Estimated by a model fitted to DFT

| Compound | Method | Remark | Work of separation [J/m²] |
|---|---|---|---|
| I41/amd Sn(110) on Fm-3m NaCl(100) | estimated r²SCAN+rVV10 | this method failed a lab check: work of separation | 0.24 |
| P4/mmm FePt(100) on P6/mmm HfB2(10-11) | estimated r²SCAN+rVV10 | - | 3.88 |
| cubic ZnTe(111)B covered by rhombohedral Bi(01-12) | estimated r²SCAN+rVV10 | this method failed a lab check: work of separation | 0.43 |
| monoclinic TaAs2(20-1) covered by hexagonal Zr(0001) | estimated r²SCAN+rVV10 | - | 3.93 |
| tetragonal ZnAl2Se4(100) covered by rhombohedral CaCN2(01-12) | estimated r²SCAN+rVV10 | - | 0.22 |
| orthorhombic BaCO3(101) covered by orthorhombic CrB4(100) | estimated r²SCAN+rVV10 | this method failed a lab check: work of separation | 1.46 |
| rhombohedral CuAlO2(01-12) covered by tetragonal LaOBr(001) | estimated r²SCAN+rVV10 | - | 0.34 |
| tetragonal Ba4Sb2O(101) covered by hexagonal WC(11-20) | estimated r²SCAN+rVV10 | this method failed a lab check: work of separation | 1.84 |
| Fm-3m Li2O(111) on R-3m MgB9N(0001) | estimated r²SCAN+rVV10 | - | 0.85 |
| hexagonal ZrNi3(10-10) covered by hexagonal Ti2AlC(0001) | estimated r²SCAN+rVV10 | - | 4.91 |
| orthorhombic RuSb2(110) covered by rhombohedral KNdTe2(10-14) | estimated r²SCAN+rVV10 | - | 0.52 |
| trigonal SiO2(01-11) covered by tetragonal RuO2(101) | estimated r²SCAN+rVV10 | this method failed a lab check: work of separation | 1.6 |
| orthorhombic CuSe2(101) covered by cubic Cr(110) | estimated r²SCAN+rVV10 | - | 3.56 |
| tetragonal AcOCl(001) covered by cubic Al(100) | estimated r²SCAN+rVV10 | this method failed a lab check: work of separation | 0.26 |
| cubic Ag(110) covered by tetragonal YB4(100) | estimated r²SCAN+rVV10 | - | 2.33 |
| MgSiN2(100)/TiAl(101) interface | estimated r²SCAN+rVV10 | this method failed its lab check | 2.6 |